Estimates from a network trained on simulations for possibly hypothetical materials (not first-principles results):

Calculations on Ni(111) [Fm-3m]/NaCl(100) [Fm-3m] with ML-r2SCAN+rVV10 with HSE06 band edges (remark: this method failed a lab check) yield an electron Schottky barrier of 2.37 eV.
Calculations on Ti<sub>2</sub>AlN(0001) [P6<sub>3</sub>/mmc]/BP(100) [F-43m] with ML-r2SCAN+rVV10 with HSE06 band edges (remark: this method failed a lab check) yield an electron Schottky barrier of 0.91 eV.
Calculations on Pm-3m TmAu(110) on F-43m BeS(110) with ML-r2SCAN+rVV10 with HSE06 band edges (remark: this method failed a lab check; 4f levels left out) yield an electron Schottky barrier of 1.22 eV.
With ML-r2SCAN+rVV10 with HSE06 band edges, we obtain for Zr(0001) [P6<sub>3</sub>/mmc]/BaAl<sub>2</sub>O<sub>4</sub>(10-10) [P6<sub>3</sub>22] (remark: this method failed a lab check) an electron Schottky barrier of 1.14 eV.
With ML-r2SCAN+rVV10 with HSE06 band edges, we obtain for YGe<sub>3</sub>(010) [Cmcm]/ZnS(0001)A [P6<sub>3</sub>mc] [4H polytype] (remark: this method failed a lab check) an electron Schottky barrier of 1.40 eV.
Calculations on PrHg(111) [Pm-3m]/Bi<sub>2</sub>Se<sub>3</sub>(0001) [R-3m] with ML-r2SCAN+rVV10 with HSE06 band edges (remark: this method failed a lab check; 4f levels left out) yield an electron Schottky barrier of -0.64 eV.
Calculations on NiSi<sub>2</sub>(110) [Fm-3m]/ZnSe(100) [F-43m] with ML-r2SCAN+rVV10 with HSE06 band edges (remark: this method failed a lab check) yield an electron Schottky barrier of 1.25 eV.
With ML-r2SCAN+rVV10 with HSE06 band edges, we obtain for Ni<sub>3</sub>Si(100) [Pm-3m]/BeTe(111)B [F-43m], lattice match 2 (remark: this method failed a lab check) an electron Schottky barrier of 1.66 eV.
Calculations on ZrH<sub>2</sub>(101) [I4/mmm]/BeS(111)B [F-43m], lattice match 2 with ML-r2SCAN+rVV10 with HSE06 band edges (remark: this method failed a lab check) yield an electron Schottky barrier of 1.49 eV.
Calculations on CuAl(001) [C2/m]/HfZrO<sub>4</sub>(101) [P-1] [baddeleyite (-101)] with ML-r2SCAN+rVV10 with HSE06 band edges (remark: this method failed a lab check) yield an electron Schottky barrier of 1.07 eV.
With ML-r2SCAN+rVV10 with HSE06 band edges, we obtain for I4/mmm MoSi2(110) on Ibam Ba2ZnBi2(011) (remark: this method failed a lab check) an electron Schottky barrier of 0.20 eV.
Calculations on MoP(0001) [P-6m2]/Rb<sub>2</sub>PbCl<sub>6</sub>(100) [Fm-3m] with ML-r2SCAN+rVV10 with HSE06 band edges (remark: this method failed a lab check) yield an electron Schottky barrier of 0.29 eV.